Estimated by a model fitted to DFT

compound	theory	remark	interfacial work of separation [J m-2]
cubic LaRh₂(111)/monoclinic Nb₆C₅(021)	ML-predicted r2SCAN+rVV10	-	3.13
tetragonal HfSiS(001)/trigonal BaMg₂Bi₂(0001)	ML-predicted r2SCAN+rVV10	this method failed a lab check: work of separation	0.41